Estimates, from a fitted model

Table. ML-estimated bulk modulus B [GPa].
K3Fe6ClO10: 72
KSc2H7: 42
SrCoIn5: 60
Sr4Ag3Ge20: 61
BaFe2Sb9 (P6/mmm, #191): 63
DyP3: 78
NaGaSe2: 31
K3Sm2Sb3: 27